Machine-learning estimates, not calculations

## monoclinic HfO2, substitutional Ag on the Hf sublattice paired with a F atom occupying an O site
surrogate HSE06 results
binding energy for all-neutral constituents: 5.47 eV

## 4H-SiC (P63mc), B_C-F_i pair
estimated HSE06 results
binding energy (positive if they attract) (Fermi level at mid-gap): 0.64 eV

## HfZrO4 (Pc), Te substituting for O adjacent to In on the Hf sublattice, an ordered alloy
surrogate HSE06 results
energy released by the reaction In_Hf(-1) + Te_O(+6) → In_Hf–Te_O(+5): 1.73 eV

## diamond cubic Si, Ni at an interstitial site adjacent to one Si atom in an interstitial position
estimated HSE06 results
fixed-charge binding energy (q = +2): 0.45 eV

## wurtzite ZnO, nearest-neighbor pair of selenium substituting for oxygen and a Mg_Zn substitution
ML-estimated HSE06 results
binding energy (attraction positive) for Mg_Zn(0) + Se_O(0) → Mg_Zn–Se_O(0): -0.21 eV

## zinc-blende InP (F-43m), vacancy on the In site beside Ge replacing an In atom
ML-predicted HSE06 results
fixed-charge binding energy for Ge_In(+1) + v_In(-3) → Ge_In–v_In(-2): 0.94 eV

## α-Al2O3, Be atom occupying an Al site next to substitutional Be on the Al sublattice
surrogate HSE06 results
binding energy evaluated at the valence band's top: -0.02 eV

## wurtzite GaN (P63mc), interstitial Be next to interstitial Ga
estimated HSE06 results
pair binding energy (Be_i(+2) + Ga_i(+1) + e⁻ → Be_i–Ga_i(+2)): 0.09 eV

## monoclinic ZrO2, Ge_Zr-Sn_Zr complex
ML-estimated HSE06 results
pair binding energy at total charge -2: 0.17 eV

## bixbyite In2O3 (Ia-3), complex of As at an In site and Zn in place of one In atom
ML-HSE06 results
binding energy of the pair in charge state +1: 1.04 eV

## MgO (Fm-3m), complex of a B_Mg substitution and S on the O site
surrogate HSE06 results
binding energy associated with B_Mg(+1) + S_O(+2) → B_Mg–S_O(+3): 1.63 eV

## crystalline InGaZnO4, with Ga and Zn ordered in rows, substitutional Sr on the In sublattice paired with a Zn vacancy
surrogate HSE06 results
neutral-state association energy: 1.68 eV